Approximate values from a learned model for known or invented materials (not simulated directly)

Task: estimate the ML-GW (G0W0 from r2SCAN) result for Cs7Sc4VS12 [P3m1].
Answer: predicted band gap E$_g$ 2.04 eV

Task: estimate the ML-HSE result for Dy2ZnGa2O7 [Pnnm] (remark: 4f levels left out).
Answer: predicted band gap E$_g$ 4.27 eV

Q: What does ML-HSEsol give for SrAgAs [P-6m2]?
A: The predicted band gap E$_g$ is 0.20 eV.

Q: What does ML-HSE give for CuMnSi$_2$O$_6$ [C2/c, no. 15]?
A: The predicted band gap E$_g$ is 2.82 eV.

Q: What does ML-HSE give for NaCoSe$_2$ [C2/m, no. 12]?
A: The predicted band gap E$_g$ is 1.26 eV.

Task: estimate the ML-HSEsol result for Rb$_{12}$Hg$_{12}$CrSb$_{11}$O$_{36}$ [Cm, no. 8].
Answer: predicted band gap E$_g$ 2.40 eV

Task: estimate the ML-HSE result for MnIn3Si8Sb12 [P1].
Answer: predicted band gap E$_g$ 0.00 eV

Task: estimate the ML-DD-r2SCANH with spin-orbit coupling result for GeSb$_4$S$_8$ [R3m, no. 160].
Answer: predicted band gap E$_g$ 1.13 eV

Task: estimate the ML-HSE result for CdPbI4 [Pm].
Answer: predicted band gap E$_g$ 3.05 eV

Task: estimate the ML-HSE result for SrMnZrN$_3$ [P2$_1$/m, no. 11].
Answer: predicted band gap E$_g$ 1.25 eV

Q: What does ML-DD-r2SCANH with spin-orbit coupling give for K$_2$MnCr$_2$S$_6$ [C2/m, no. 12]?
A: The predicted band gap E$_g$ is 1.76 eV.

Q: What does ML-HSE give for Ti$_3$Nb$_2$VCr$_3$O$_{18}$ [Fddd, no. 70]?
A: The predicted band gap E$_g$ is 2.44 eV.

Q: What does ML-HSE give for C9H14CdInBi3O10 [P-1]?
A: The predicted band gap E$_g$ is 4.58 eV.

Task: estimate the ML-HSE result for ScVIr$_2$O$_4$ [C2/m, no. 12].
Answer: predicted band gap E$_g$ 0.00 eV

Task: estimate the ML-HSE result for Sr$_2$MnHfO$_6$ [P4/mmm, no. 123].
Answer: predicted band gap E$_g$ 1.88 eV

Q: What does ML-DD-RSH-CAM with spin-orbit coupling give for RaIn2F8 [Pmmn]?
A: The predicted band gap E$_g$ is 9.76 eV.

Q: What does ML-HSE give for Na$_4$SeO$_5$ [P$\bar{1}$, no. 2]?
A: The predicted band gap E$_g$ is 3.74 eV.

Task: estimate the ML-HSE result for RuNb$_7$Co$_8$O$_{32}$ [I$\bar{4}$2m, no. 121].
Answer: predicted band gap E$_g$ 2.14 eV

Task: estimate the ML-HSE result for NaMgZnBeYSe5 [R3m].
Answer: predicted band gap E$_g$ 2.10 eV

Q: What does an ML model of an optimally tuned hybrid with spin-orbit coupling give for SrP3 [C2/m]?
A: The predicted band gap E$_g$ is 1.00 eV.

Task: estimate the ML-HSE result for NbAs$_3$O$_{10}$ [P4/n, no. 85].
Answer: predicted band gap E$_g$ 4.34 eV

Q: What does ML-HSE give for GdNbSiN$_4$ [Cc, no. 9]?
A: The predicted band gap E$_g$ is 3.18 eV.

Q: What does an ML model of an optimally tuned hybrid give for LiTlZn$_2$O$_4$ [Pmn2$_1$, no. 31]?
A: The predicted band gap E$_g$ is 2.23 eV.

Q: What does ML-GW (G0W0 from r2SCAN) give for Ca$_2$Nb$_2$O$_7$ [Cmc2$_1$, no. 36]?
A: The predicted band gap E$_g$ is 4.89 eV.